Surrogate-model predictions for possibly hypothetical materials (not simulated directly):

Calculations on monoclinic Ag$_4$CdHf$_2$S$_7$ (silver cadmium hafnium sulfide) [Cc, no. 9] with ML-r²SCAN yield an average longitudinal optical (LO) phonon energy of 27.3 meV.
With ML-r²SCAN+rVV10 and r²SCAN, we obtain for hexagonal GaBe$_3$Te$_4$ (gallium beryllium telluride) [P6$_3$mc, no. 186] an average longitudinal optical (LO) phonon energy of 42.1 meV.
Calculations on tetragonal CeIn$_2$S$_4$ (cerium indium sulfide) [P4/nnc, no. 126] with ML-r²SCAN+rVV10 and r²SCAN yield an average longitudinal optical (LO) phonon energy of 30.6 meV.
Calculations on GdLuCu2O2S2 [P4mm] with ML-r²SCAN yield an average longitudinal optical (LO) phonon energy of 37.1 meV.
With ML-r²SCAN+rVV10 and r²SCAN, we obtain for tetragonal Y$_2$OS$_2$ [P4$_2$/nnm, no. 134] an average longitudinal optical (LO) phonon energy of 44.0 meV.
With ML-r²SCAN, we obtain for Y4Sn15P36SeS20 [R-3m] an average longitudinal optical (LO) phonon energy of 21.2 meV.
With ML-r²SCAN, we obtain for orthorhombic Ca$_3$InP$_3$ (calcium indium phosphide) [Pnma, no. 62] an average longitudinal optical (LO) phonon energy of 35.0 meV.
Calculations on trigonal ordered AlSi$_{0.25}$Ge$_{0.75}$Se$_{2.25}$S$_{0.75}$ [P-31m, no. 162] with ML-r²SCAN+rVV10 and r²SCAN yield an average longitudinal optical (LO) phonon energy of 39.6 meV.
Calculations on orthorhombic ordered Mg$_{0.25}$Zn$_{0.75}$S [Pmn2$_1$, no. 31] with ML-r²SCAN+rVV10 and r²SCAN yield an average longitudinal optical (LO) phonon energy of 44.6 meV.
With ML-r²SCAN, we obtain for monoclinic K$_4$Cr$_2$PbO$_{10}$ (potassium chromium lead oxide) [C2/c, no. 15] an average longitudinal optical (LO) phonon energy of 33.1 meV.
With ML-r²SCAN, we obtain for triclinic Ra$_3$SrSi$_8$O$_8$N$_8$ [P1, no. 1] an average longitudinal optical (LO) phonon energy of 45.2 meV.
With ML-r²SCAN, we obtain for AgBiO2 [R-3m] an average longitudinal optical (LO) phonon energy of 43.2 meV.
Calculations on Zn2Nb2S6 [C2/m] with ML-r²SCAN+rVV10 and r²SCAN yield an average longitudinal optical (LO) phonon energy of 30.5 meV.
With ML-r²SCAN, we obtain for hexagonal LiBe$_4$SbO$_7$ [P6$_3$mc, no. 186] an average longitudinal optical (LO) phonon energy of 98.9 meV.
With ML-r²SCAN, we obtain for Li₃Na₃TeSeI₂ [P-1, no. 2] an average longitudinal optical (LO) phonon energy of 25.8 meV.
With ML-r²SCAN, we obtain for tetragonal LaNbS$_4$ (lanthanum niobium sulfide) [I4$_1$/amd, no. 141] an average longitudinal optical (LO) phonon energy of 31.1 meV.
Calculations on monoclinic Lu$_4$Tl$_2$Zn$_3$O$_{12}$ (lutetium thallium zinc oxide) [C2/c, no. 15] with ML-r²SCAN yield an average longitudinal optical (LO) phonon energy of 56.2 meV.
Calculations on orthorhombic Ca$_4$(CN$_2$)N$_2$ [Pnma, no. 62] with ML-r²SCAN yield an average longitudinal optical (LO) phonon energy of 51.7 meV.
With ML-r²SCAN, we obtain for tetragonal Lu$_2$Hf$_2$O$_5$S$_2$ [I4/mmm, no. 139] an average longitudinal optical (LO) phonon energy of 58.4 meV.
Calculations on Cu2ZnIn2S5 [P-1] with ML-r²SCAN yield an average longitudinal optical (LO) phonon energy of 33.2 meV.
Calculations on MgAl2Te4 [I-4] with ML-r²SCAN+rVV10 and r²SCAN yield an average longitudinal optical (LO) phonon energy of 33.4 meV.
With ML-r²SCAN+rVV10 and r²SCAN, we obtain for GdCuHg7Zn7Se8S8 [Cm] an average longitudinal optical (LO) phonon energy of 21.7 meV.
Calculations on orthorhombic Tm$_2$MgS$_4$ (thulium magnesium sulfide) [Pnma, no. 62] with ML-r²SCAN yield an average longitudinal optical (LO) phonon energy of 39.0 meV.
Calculations on hexagonal Ba$_3$SbAs [P6$_3$/mmc, no. 194] with ML-r²SCAN+rVV10 and r²SCAN yield an average longitudinal optical (LO) phonon energy of 14.4 meV.
Calculations on cubic ordered MnSe$_{0.875}$S$_{0.125}$ [F-43m, no. 216] with ML-r²SCAN yield an average longitudinal optical (LO) phonon energy of 30.2 meV.
Calculations on monoclinic (H$_3$O)Nd(SO$_4$)$_2$ [P2$_1$/c, no. 14] with ML-r²SCAN+rVV10 and r²SCAN yield an average longitudinal optical (LO) phonon energy of 58.6 meV.
With ML-r²SCAN, we obtain for NbNdLiKO₅ [I2₁2₁2₁, no. 24] an average longitudinal optical (LO) phonon energy of 60.9 meV.
With ML-r²SCAN, we obtain for WMnMg₂O₆ [P1̄] an average longitudinal optical (LO) phonon energy of 67.8 meV.
Calculations on trigonal ordered Sr$_{0.125}$Ca$_{0.875}$As$_2$O$_6$ [P-3m1, no. 164] with ML-r²SCAN yield an average longitudinal optical (LO) phonon energy of 60.5 meV.
Calculations on HfNb3S6 [R-3] with ML-r²SCAN yield an average longitudinal optical (LO) phonon energy of 36.0 meV.
With ML-r²SCAN+rVV10 and r²SCAN, we obtain for Rb3CuO2F2 [Pmma] an average longitudinal optical (LO) phonon energy of 28.7 meV.
With ML-r²SCAN+rVV10 and r²SCAN, we obtain for hexagonal Sc$_2$Zn$_8$Cd$_3$S$_{14}$ (scandium zinc cadmium sulfide) [P-62m, no. 189] an average longitudinal optical (LO) phonon energy of 37.0 meV.